Surrogate-model predictions

| crystal | symmetry | case | theory | binding energy (positive if they attract) (As_Hf(+1) + Se_O(0) → As_Hf–Se_O(+1)) [eV] |
|---|---|---|---|---|
| monoclinic HfO2 | P21/c | As on the Hf site next to substitutional Se on the O sublattice | ML-estimated HSE06 | 1.46 |